Surrogate-model predictions

Al(111) deposited on BaTi$_{2}$O$_{5}$(001) / ML-estimated r2SCAN+rVV10 (remark: this method failed a lab check: work of separation) / ideal work of separation (W$_{sep}$): 0.28 J/m²
Cu(111) deposited on LaP(100) / ML-estimated r2SCAN+rVV10 (remark: this method failed a lab check: work of separation) / ideal work of separation (W$_{sep}$): 1.79 J/m²